Predictions of a model fitted to DFT for materials that may not exist

With ML-r2SCAN meta-GGA, we obtain for a SrCa2Ni9(101) slab (space group I-4) a surface energy per unit area of 1.3 J m⁻².
Calculations on a Rb4PH2I3(110) slab (space group Fmm2) with ML-r2SCAN meta-GGA yield a surface energy per unit area of 0.1 J m⁻².
Calculations on a Mg3Ag2Ga(110) slab (space group Imm2) with ML-DFT (PBEsol) yield a surface energy per unit area of 0.9 J m⁻².
Calculations on a TaNbB3(130) slab (space group Cmcm) with ML-DFT (PBEsol) yield a surface energy per unit area of 2.8 J m⁻².
Calculations on a CrTe2I(001) slab (space group I212121) with ML-r2SCAN meta-GGA yield a surface energy per unit area of 0.1 J m⁻².
Calculations on a LiNi2O4(110) slab (space group Imma) with ML-r2SCAN meta-GGA yield a surface energy per unit area of 1.0 J m⁻².
With ML-r2SCAN meta-GGA, we obtain for a Sc4SnTe3(010) slab (space group P2/c) a surface energy per unit area of 0.5 J m⁻².
With ML-r2SCAN meta-GGA, we obtain for the (110) surface of Mg5Ag2Sb4 (space group P-42m) a surface energy per unit area of 0.5 J m⁻².
With ML-r2SCAN meta-GGA, we obtain for the (10-14) surface of InWO4 (space group P-3m1) a surface energy per unit area of 0.3 J m⁻².
With ML-r2SCAN meta-GGA, we obtain for an YScAl6Pd2(01-12) slab (space group P3) a surface energy per unit area of 1.4 J m⁻².
Calculations on the (111) surface of MnGa5In2 (space group P-4m2) with ML-r2SCAN meta-GGA yield a surface energy per unit area of 0.6 J m⁻².
Calculations on a Re4Ni5(100) slab (space group Fm-3m) with ML-r2SCAN meta-GGA yield a surface energy per unit area of 2.9 J m⁻².